Rough figures, taken from calculations and perturbed at random

crystal & symmetry & case & method & remark & result \\
\hline
monoclinic ZrO2 & - & La on Zr's site next to Mg on Zr's site & approximate HSE06 & the host may rearrange around La_Zr–Mg_Zr(0); the host may rearrange around La_Zr–Mg_Zr(-1) & 0/-1 ionization level above the VBM 1.16 eV \\
HfO2 & Pca21 & Si substituting Hf and migrating via a Hf vacancy in charge state -4, polar orthorhombic & approximate r2SCAN & - & energy barrier for diffusion (excluding formation) (along [1 0 0]) 3.19 eV \\
4H-SiC & - & As_Si-Cl_C complex & approximate HSE06 & As_Si–Cl_C(+4) may not be converged & complex binding energy with E_F at the valence band's top -1.84 eV \\
wurtzite GaN & - & nearest-neighbor pair of In on the Ga site and C replacing a Ga atom & approximate HSE06 & - & E(+1/0) − E_VBM 3.25 eV \\
h-BN & - & carbon substituting for nitrogen paired with oxygen replacing a nitrogen atom & approximate HSE06 & - & binding energy at E_F = mid-gap 1.47 eV \\
bixbyite In2O3 & - & Fe on interstitial sites with charge +3, unpaired electrons: 5 & approximate HSE06 & - & migration barrier (in all three dimensions) 0.59 eV \\
monoclinic Ga2O3 & - & Be on the Ga sublattice as a nearest neighbour of one Be atom in place of a host Ga atom & approximate HSE06 & the host may rearrange around Be_Ga–Be_Ga(+2) & stabilization energy of the pair in Be_Ga(+1) + Be_Ga(+1) → Be_Ga–Be_Ga(+2) 0.44 eV \\
α-Al2O3 & - & Ti substituting for Al in the first coordination shell of Ge occupying one Al site & approximate HSE06 & - & ε(+2/+1) above the valence band maximum 3.82 eV \\
hafnon, HfSiO4 & - & substitutional Si on the Hf site and a vacant Hf site on neighbouring sites & approximate HSE06 & - & E_B (neutral) 1.5 eV \\
SnO2 & P42/mnm & vacancy-mediated Zr diffusion, rutile, on Sn's site, paired with a vacancy of Sn, charge -4 & approximate HSE06 & - & kinetic barrier to long-range diffusion (in all three dimensions) 3.36 eV \\
diamond (C) & - & P on C's site next to interstitial C & approximate HSE06 & P_C–C_i(0) is lower with its parts further apart & binding energy for all-neutral constituents 3.71 eV \\
YF3 & Pnma & Sn migration by the interstitial mechanism, orthorhombic, charge 0 & approximate r2SCAN & - & hopping barrier for long-range diffusion (along [0 1 0]) 1.02 eV \\
α-quartz SiO2 & - & C on O's site next to Sn on Si's site & approximate HSE06 & - & pair binding energy at total charge 0 0.83 eV \\
wurtzite BeO & - & nearest-neighbour configuration of an extra H atom between lattice sites and an interstitial H atom & approximate HSE06 & - & binding energy (positive if they attract) (H_i(-1) + H_i(+1) → H_i–H_i(0)) 2.68 eV \\
bixbyite Y2O3 & - & complex of substitutional Ge on the Y sublattice and N at an O site & approximate HSE06 & - & pair binding energy (Ge_Y(+1) + N_O(+3) → Ge_Y–N_O(+4)) 1.07 eV \\
α-quartz GeO2 & P3121 & vacancy on the Ge site & approximate HSE06 & v_Ge(-4) may not be converged; v_Ge can rearrange into a lower defect & transition level for -2/-4 relative to the VBM 4.36 eV \\